Estimated by a model fitted to DFT

Within estimated r²SCAN+rVV10, a film of MnIr(112) on Pt2Si(101) is found to have an ideal work of separation of 3.44 J/m^2.

Within estimated r²SCAN+rVV10, a film of LiPb(10-11) on NbP(001) is found to have an ideal work of separation of 2.38 J/m^2.

Within estimated r²SCAN+rVV10, a film of TaB(010) on Sr3SnO(100) is found to have an ideal work of separation of 2.2 J/m^2.

Within estimated r²SCAN+rVV10, a film of Co2MnGa(111) on Mg(10-10) is found to have an ideal work of separation of 2.97 J/m^2.

a film of Zn3Mo2O9(001) on Ge(111) was studied in estimated r²SCAN+rVV10, where its ideal work of separation equals 1.17 J/m^2.

a film of Fe(110) on CdAs2(110) was studied in estimated r²SCAN+rVV10 (remark: this method failed a lab check: work of separation), where its ideal work of separation equals 2.05 J/m^2.

Within estimated r²SCAN+rVV10, RuAl(110) bonded to KTaO3(110) (cubic perovskite structure) (remark: this method failed a lab check: a work of adhesion's change between two substrates) is found to have an ideal work of separation of 0.98 J/m^2.

Within estimated r²SCAN+rVV10, a film of PtTe(0001) on Nb21S8(110) is found to have an ideal work of separation of 2.35 J/m^2.